| Formula | Symmetry | Theory | Result |
|---|---|---|---|
| silicon magnesium oxide glass (Si0.86Mg0.14O1.86) | - | an ML model of a learned potential | density ρ 2.26 g/cm^3 |
| Ag3Fe2Li3Mn2O12 | P-1 | ML-r2SCAN+U | effective mass of electrons 2.44 m0 |